Estimated by a model fitted to DFT

Q: What does ML-predicted HSE06 give for a Nb atom occupying a Hf site paired with Nb substituting for Hf in monoclinic HfO2 (remark: shallow levels aren't counted)?
A: The +2/+1 charge-state transition energy above the VBM is 3.51 eV.